Machine-learning estimates for real and hypothetical materials (not simulated directly)

We ran ML-DFT-r2SCAN on a neutral S vacancy in CdAlAsS (R3m) (S-rich) and found that its change of net moment is 0.0 μB.
We ran ML-r²SCAN+rVV10 shifted to the HSE06 gap on K3RhCl6 (P21/c) and found that its onset of direct absorption at 10 per μm is 4.3 eV.
When CuCoGeS4 (Imma) is calculated with ML-DFT-HSE06, the reflectance below the gap is 0.27.
We ran ML-r²SCAN shifted to the HSE06 gap on SrVAs16Se3S17 (P21) and found that its refractive index at 589 nm (along c) is 2.9.
When ZnSiO3 (R-3) is calculated with ML-PBE0, the density is 5.2 g/cm³.
We ran ML-r²SCAN+SOC on LiTlO (P4/nmm) and found that its valence spin splitting coefficient α is 0.000 eV Å.
When Cu5In (R-3) is calculated with ML-DFT-r2SCAN, the interband ε2 (1 eV) is 10.
When CaTh5Sc35Ni7Ag32 (Amm2) is calculated with ML-DFT-r2SCAN, the wavelength (dip in reflectance) is 465 nm.